Estimates, from a fitted model

Columns: ML-estimated bandgap [eV]; ML-estimated volume per atom [Å³]; ML-estimated melting point [kelvins]
ILuO4S: 5.01 18.20 1207
Li2HfN2: 2.67 10.06 1957
Mg0.98Fe0.02O: 5.48 9.32 2768
Cr2KLiO7: 2.31 14.82 726
Ag5.2K0.8PS5Br: 2.23 22.5 953
CsCuSrSe3: 1.10 29.8 1080
CsPSn: 1.03 34.1 969
CaHC3N3: 5.57 13.51 635
Na2TiP2O8: 3.42 12.40 1135
HgSe4SnSr: 2.06 29.0 1084
KY0.2Tm0.8S2: 3.93 25.2 1857
BiBr6CsRb2: 2.71 40.2 857
Al0.9In0.1As0.3Sb0.7: 1.56 27.4 1259
ZnO0.85S0.15: 2.89 13.10 1932
HgK3S4: 2.29 29.2 858
As2O7Ru: 1.89 12.30 1147
CsSe5Y3: 1.99 30.7 1791
SmVSe2S8 (space group Aem2): 1.40 23.6 807
Rb1.4Cs0.6NaYI6 (space group #14): 3.60 44.5 847
LiFeCl4: 2.49 22.2 620
Fe2W3O8: 1.10 11.21 1667
LiIn0.7Al0.3Se2: 2.91 24.8 1149
NaY0.25Dy0.75Se2: 3.01 25.4 1677
SiV4Se8: 0.36 20.1 1465
Rb3V0.7Sb0.3F6: 3.12 18.94 957
AgISe2: 1.79 29.1 636
Tl2Mn2S0.05O6.95: 1.66 11.20 1436
Ga1.94Fe0.06O3: 4.40 10.52 1933
RbSb3Zn4: 0.39 26.7 888
NaTl2SnPbF9: 4.61 16.58 804
PtSSe (space group #61): 0.79 19.44 1197
Co3MoO10Te2: 2.81 13.25 1191